Approximate values: calculated results with some random noise added.

Note on the (In$_{Ga}$–In$_{Ga}$) defect complex in hexagonal GaN: E$_b$ ((In$_{Ga}$–In$_{Ga}$) (q = 0) formed from In$_{Ga}$ (q = 0) + In$_{Ga}$ (q = 0), isolated defects minus complex) with approximate r²SCAN is about 0.08 eV.
The approximate r²SCAN prediction for the vacancy formation energy (E$_{vf}$) of Cr migration by the vacancy mechanism in Ir (Fm-3m, fcc, on Ir's site, paired with a vacancy of Ir) is 1.5 eV.
Going by approximate HSE06 + SOC, the ΔE$_{seg}$ (bulk reference) for In substituting for Si in plane 2 (site 4, 4 Si neighbors) at the a-Ti$_{0.50}$Si$_{0.50}$/Si interface, sample 24 should be -0.8 eV.
Turning to the CaGeN$_2$(001) [I$\bar{4}$2d]/InGaP$_2$(001) [P$\bar{4}$m2] [zincblende (100)] heterointerface, the approximate r2SCAN+rVV10 with HSE06 band edges CBO (CaGeN$_2$ relative to InGaP$_2$) amounts to 1.05 eV.
According to approximate HSE06, the energy of the highest saddle point for an impurity jump for Al migration by the vacancy mechanism in SnO2 (P42/mnm, rutile, on Sn's site, paired with a vacancy of Sn, charge -5) (remark: The guest and the vacancy have formal charges of one sign, so they may repel, and be kept together only by the definition) equals about 1.71 eV.
The approximate r²SCAN number for the E$_{bind}$ of the vacancy-impurity complex (attractive if > 0) of diffusion of Ru-site Zn via Ru vacancies in hcp Ru is 0.28 eV.
The approximate r²SCAN functional places the energy of the highest saddle point for an impurity jump for diffusion of Y-site La via Y vacancies in bixbyite Y$_2$O$_3$ (triply negative) at about 2.43 eV.
The predicted E$_b$ (neutral pair from neutral constituents, isolated defects minus complex) for the (Mg$_{Si}$–S$_{C}$) defect complex in 4H-SiC, using approximate HSE06, is 6.36 eV.
This section concerns the HfSSe/PdSe$_2$ vdW heterojunction (remark: this method failed a lab check: barrier for holes), whose VBO (PdSe$_2$ relative to HfSSe) in approximate r2SCAN+rVV10 with HSE06 band edges is 0.5 eV.
For a system consisting of the WS$_2$/SbI$_3$ vdW heterojunction, the approximate r2SCAN+rVV10 with HSE06 band edges CBO (WS$_2$ relative to SbI$_3$) is about 0.38 eV.
In the case of the (C$_{Si}$–Cu$_{i}$) defect complex in alpha-quartz SiO$_2$ (P3$_2$21) (remark: C_Si–Cu_i can rearrange into a lower defect), the E$_b$ ((C$_{Si}$–Cu$_{i}$) (q = +2) formed from C$_{Si}$ (q = 0) + Cu$_{i}$ (q = +2), isolated defects minus complex) from approximate r²SCAN is about 0.5 eV.
Next is P63mc ZnO(10-10) on P-1 HfZrO4(101) [baddeleyite (-101)], where approximate r2SCAN+rVV10 with HSE06 band edges puts the VBO (ZnO relative to HfZrO$_4$) at 0.58 eV.
At the approximate HSE06 level, the segregation energy from bulk GaAs for Sn in place of Al or Ga at the interface of Al0.5Ga0.5As on GaAs(001) (1.56×10¹⁴ per cm²) is about -0.13 eV.
Checked the approximate HSE06 E$_b$ (Fermi level in the middle of the gap, isolated defects minus complex) for the (Te$_{Sb}$–Zn$_{Ga}$) defect complex in GaSb-I and got about 0.4 eV.
For a system consisting of the Si$_{0.5}$Ge$_{0.5}$/Si(110) heterostructure with an interfacial Ge or Si atom replaced by Se (1.19×10¹⁴ per cm²) (remark: the alloy is an ordered stand-in), the approximate r²SCAN segregation energy from bulk Si$_{0.5}$Ge$_{0.5}$ is 0.05 eV.
